README: all listed values are machine-learned estimates of what the stated method would give and should not be cited as calculations or measurements. Some random noise has been added.

In the ML-predicted HSE06 description of a pair of adjacent defects in rhombohedral LaAlO3 comprising the vanadium interstitial and a single Ni interstitial, the binding energy (cost of moving the two defects far apart, all species neutral) is 0.5 eV.
Using ML-predicted r2SCAN+rVV10, we find that the relaxed interfacial work of separation for the Cu(111)/Ru-ended RuSi(111) (caesium chloride structure) interface after the addition of 9.8e14 atoms/cm² of H (remark: this method has passed no lab check, and failed one on pairs that react) is 2.5 J/m².
Evaluating the neutral-pair binding energy for the nearest-neighbour configuration of the Sb-on-N substitution and the S_N substitutional defect in Si3N4 with ML-predicted HSE06 gives 0.2 eV.
Property: impurity-modified work of separation; system: VN(110) (rock salt structure) coated with Au(001), with 14.1 B atoms per square nanometre at the boundary (remark: this method has passed no lab check, and failed one on pairs that react); ML-predicted r2SCAN+rVV10 value: about 2.6 J/m2.
If you need the relaxed work of separation (cost per unit area of detaching the film, with the impurity on the more favourable face) for an overlayer of Ag(111) on ZrO2-ended cubic perovskite-type BaZrO3(001) with 4.5e14 atoms/cm² of C at the buried interface (remark: this method failed a lab check: a work of adhesion's change between two substrates), ML-predicted r2SCAN+rVV10 gives about 0.8 J/m².
The trap binding energy (last interstitial only, all species neutral, positive if trapped) that ML-predicted HSE06 assigns to the complex formed when a single Ti interstitial joins the P2V cluster in silicon is 2.79 eV.
If you need the segregation energy (dopant energy at the best interface site minus that inside the semiconductor) for Zn occupying one Si site placed at the Mo3Si-on-Si(111) interface (remark: an idealized interface), ML-predicted r2SCAN gives about -1.7 eV.
The ML-predicted HSE06 prediction for the defect-pair binding energy (all species neutral, positive for attraction) of one Cr atom in place of a host Ge atom adjacent to Cd substituting for Ge in SiGe, ordered as zinc blende (the real alloy is random) is about 0.48 eV.
The table lists the ML-predicted HSE06 pair binding strength (energy by which the neutral pair lies below its separate neutral constituents) for the nearest-neighbour configuration of Cr at an interstitial site and Pt occupying one Ca site in fluorite CaF2 as 3.12 eV.
With ML-predicted r2SCAN, the relaxed separation work (lower of the values for leaving the impurity on the film or on the substrate) for the Rh(001)/ZrSiO4(101) (zircon structure) junction incorporating Ti impurities at 1.3e15 cm⁻² (remark: not checked against measurements) is about 1.9 J/m².
The segregation energy that ML-predicted r2SCAN assigns to an interstitial Co atom placed at the BaSi (relaxed from COD 2311051)-on-Si(001) interface (remark: an idealized interface) is about -0.6 eV.
